All results below come from a machine-learned surrogate that estimates what the named method would give; none is a calculation or measurement. Some random noise has been added.

Entry for a complex of the Li-on-Be substitution and S at a site normally held by O at nearest-neighbour separation in BeO (P63mc): ML-estimated HSE06 association energy (energy released on pairing, with all species neutral) = 0.67 eV.
The ML-estimated HSE06 value of the pair dissociation energy (energy needed to split the neutral pair into isolated neutral defects) for the first-neighbour pair formed by substitutional Br on the N site and an interstitial B atom in bulk hexagonal BN is 5.2 eV.
Method: ML-estimated HSE06; property: complex binding energy (sum of the two neutral formation energies minus that of the neutral pair); structure: a defect pair in α-Al2O3 with Sr on the Al sublattice next to the Cl_i defect; value: 2.32 eV.
Applied to an extra Ru atom between lattice sites directly beside Li on the Ti sublattice in anatase TiO2, ML-estimated HSE06 gives the pair dissociation energy (energy needed to split the neutral pair into isolated neutral defects) as about 4.7 eV.
Entry for the nearest-neighbour configuration of the Au_i defect and one Au atom in an interstitial position in rutile TiO2 (remark: all defects neutral): ML-estimated HSE06 pair binding energy = 0.19 eV.
This section concerns the O vacancy and substitutional Nb on the Ga site in adjacent positions in the Ga2O3 lattice, whose binding energy (cost of moving the two defects far apart, all species neutral) in ML-estimated HSE06 is about -0.7 eV.
Property: neutral-state binding energy; system: a vacancy left by a missing B atom and Sb substituting for As on neighbouring sites in BAs; ML-estimated HSE06 value: 1.6 eV.
Based on ML-estimated HSE06, the defect-defect binding energy for Ag at a site normally held by Ge as a nearest neighbour of an extra Nb atom between lattice sites in quartz-type GeO2 (remark: all defects neutral) is estimated at 9.4 eV.
With ML-estimated HSE06, the defect-pair binding energy for S on the As sublattice and one Al atom in an interstitial position side by side in GaAs (F-43m) (remark: all defects neutral) is 0.3 eV.
Density functional theory with ML-estimated HSE06 puts the defect binding energy (pair and separate parts all uncharged, positive means bound) for a complex of one Nb atom in an interstitial position and one N atom in an interstitial position at nearest-neighbour separation in bulk hexagonal BN at 4.19 eV.
For substitutional vanadium on the Hf site and an empty Hf lattice site on neighbouring sites in polar orthorhombic HfO2, the binding energy (separated minus paired, all defects neutral) expected from ML-estimated HSE06 is 4.7 eV.
The ML-estimated HSE06 result for the pairing energy (isolated neutral defects minus neutral pair, positive if bound) of a complex of a vacancy on the B sublattice and one Sb atom in place of a host As atom at nearest-neighbour separation in zinc-blende BAs is 1.5 eV.
The table lists the ML-estimated HSE06 binding energy (separated minus paired, all defects neutral) for the 1NN complex of a vacancy on the Sb sublattice with a single Fe atom replacing Ga in GaSb (F-43m) as about 1.00 eV.
